Machine-learning estimates, not calculations

Task: estimate the estimated HSE06 result for a complex of Cl on the O site and Na replacing an Al atom in theta-Al2O3 (space group C2/m).
Answer: binding energy (positive if they attract) (Fermi level at the conduction band's bottom) 1.29 eV

Task: estimate the ML-predicted HSE06 result for the nearest-neighbour pair of interstitial F and the C monovacancy in C (space group Fd-3m) (remark: shallow levels aren't counted).
Answer: -2/-3 level relative to the VBM 4.9 eV

Task: estimate the surrogate HSE06 result for one S atom in place of a host O atom paired with Hf on the Ge sublattice at nearest-neighbour distance in quartz-type GeO2 (remark: shallow levels aren't counted).
Answer: transition level above valence band (+3/+2) 0.73 eV

Task: estimate the ML-predicted HSE06 result for a nearest-neighbor pair of interstitial O and a Na_i interstitial in 4H-SiC.
Answer: binding energy with the Fermi level at mid-gap 0.73 eV